K2NaInI4 (space group P2/m) | ML-r²SCAN+rVV10 | electron density of states mass 0.7 m_e
C6H6BrCuNO4 (space group P2_1/c) | ML-r²SCAN+rVV10 | electron density of states mass 16 m_e
C9H12RhN2O7 (space group P-1) | ML-r²SCAN+rVV10 | electron density of states mass 10 m_e
C22H24N2O6S (space group P1) | ML-r²SCAN+rVV10 | electron density of states mass 8 m_e
Ca15Si2Ge9O37 (space group P-1) | ML-DFT-r2SCAN | electron density of states mass 0.5 m_e
SrCaFeGe2O7 (space group R-3) | ML-r²SCAN+U | electron density of states mass 0.4 m_e
Ba2Nb2O7 (space group Cmc2_1) | ML-DFT-r2SCAN | electron density of states mass 2.2 m_e
LiCoInCl6 (space group P-1) | ML-r²SCAN+U | electron density of states mass 14 m_e
Na3In2(VO4)3 (space group C2/c) | ML-DFT-r2SCAN | electron density of states mass 8 m_e
TaNb3Cl20 (space group C222_1) | ML-r²SCAN+rVV10 | electron density of states mass 7 m_e
C4H4N2O10V4Zn (space group Cmcm) | ML-r²SCAN+rVV10 | electron density of states mass 5 m_e
C22H17B (space group C2) | ML-r²SCAN+rVV10 | electron density of states mass 6 m_e